Estimated by a model fitted to DFT

| compound | theory | remark | work of separation per unit area [J/m²] |
|---|---|---|---|
| BaSiN2(010) deposited on NaTmS2(10-14) | surrogate r²SCAN+rVV10 | - | 0.52 |
| Bi(0001) deposited on InSbS3(001) | surrogate r²SCAN+rVV10 | this method failed a lab check: work of separation | 0.31 |